Compound	Space group	Method	Elastic tensor component C13 [GPa]
CaNi2In	R-3m	ML-r²SCAN	28
C20H20S2	P-1	ML-r2SCAN+rVV10	7
Ti5MoGa2	P-4m2	ML-r²SCAN	84
Sc5IrFe4	P4/mmm	ML-r²SCAN	63
GeNiAuO4	Imma	ML-r2SCAN+U	124
MnFeAlNi2	Amm2	ML-r²SCAN	111
TaTiFe4Mo2O15	P2_1	ML-r2SCAN+U	146
Ba2Co2Cu2Si	C2/m	ML-r2SCAN+rVV10	21
PdV2F12	P21	ML-r2SCAN+U	14
KCuNb3Cl9	P-1	ML-r²SCAN	14
Ga2AlS3	C2/m	ML-r2SCAN+rVV10	14
SrCa2Zn2	I4/mmm	ML-r²SCAN	21